Surrogate-model predictions for materials that may not exist.

formula & symmetry & theory & incompressibility [GPa] \\
\hline
Ba$_3$Ir$_4$Si$_{13}$ & Pm$\bar{3}$n & ML-r²SCAN & 122 \\
CaFe2O4-type BaHo$_2$O$_4$ & - & ML-r2SCAN+rVV10 & 132 \\